# Learned estimates of DFT results

amorphous Ga–Se–S (9 at.% Ga, 6 at.% Se and 85 at.% S)
functional: an ML model of a learned potential
volumetric mass density: 2.32 g cm⁻³

amorphous Al7Ga13Sb8Te72
functional: ML-r2SCAN+D3
remark: a learned potential made the glass
ΔEf: -0.11 eV atom⁻¹

amorphous Ge–Sb–Te–S (11 at.% Ge, 31 at.% Sb, 33 at.% Te and 25 at.% S)
functional: ML-r2SCAN+rVV10
remark: a learned potential made the glass
energy of formation: -0.07 eV atom⁻¹

rhombohedral Fe₄Pt₃ [No. 166], (011̄2)-oriented surface
functional: ML-DFT-r2SCAN
surface energy σ: 1.95 J m⁻²